formula & space group & system & method & remark & result \\
\hline
ordered Rb$_{0.25}$K$_{0.5}$Na$_{2.25}$Bi & P4/mmm & - & ML-HSE06 & - & estimated band gap 0.3 eV \\
In$_3$Mn$_5$O$_8$Os & P4$_2$/mcm & - & ML-r²SCAN & - & energy of formation -1.5 eV per atom \\
Ge2SiO6 & C2/c & As on Ge's site & ML-HSE06 & further charges may be stable & transition level above valence band (+1/0) 3.7 eV \\
Ba$_2$PbO$_4$(001)/Gd$_3$NbO$_7$(111) interface & - & - & ML-r²SCAN+rVV10 & this method failed a lab check & work of separation 1.5 J/m² \\
Ni(001) bonded to BaO-terminated cubic perovskite-type BaSnO$_3$(001) & - & - & ML-r²SCAN+rVV10 with HSE06 band edges & - & electron barrier -0.3 eV \\
(100)-oriented Ca$_2$GdHf$_3$LiO$_{12}$Zr surface & P4$_1$ & - & ML-r²SCAN & - & ionization potential 5.1 eV \\
amorphous Ge$_{36}$As$_{25}$Te$_{26}$Se$_{13}$ (at.%) & - & - & ML-r²SCAN+rVV10 & a learned potential made the glass & density 5.1 g/cm³ \\
amorphous Si$_{18}$As$_7$Se$_{75}$ (at.%) & - & - & ML-r²SCAN+D3 & a learned potential made the glass & formation energy -0.2 eV/atom \\
CrLiO$_4$Sn & Pmmn & for T = 300 K & ML-r²SCAN & - & isotopically pure lattice thermal conductivity 18 W/(m K) \\
AlAs(001) covered by PtSn$_2$ & - & - & ML-r²SCAN & - & interface energy 0.8 J/m² \\
CuO$_8$TbW$_2$ & P-1 & - & ML-r²SCAN & - & hole mass 4 m_e \\
Sr8Mg7CuO16 & P1 & - & ML-r²SCAN & - & energy of formation -2.7 eV per atom \\
amorphous Si76Al13Ta11 oxynitride with 24% N & - & - & ML-HSE06 & a learned potential made the glass & estimated gap with tail states 3.8 eV \\
AlTl–ZrO$_2$ interface & - & - & ML-r²SCAN & a learned potential made the glass; this method failed a lab check & effective work function 3.7 eV \\
chalcopyrite As$_2$BeGe & - & - & ML-HSEsol & - & static permittivity 11 \\
(110)-oriented Co$_3$FeGe$_4$ surface & Im-3m & - & ML-RPBE & - & adsorption energy of N by RPBE 0.5 eV \\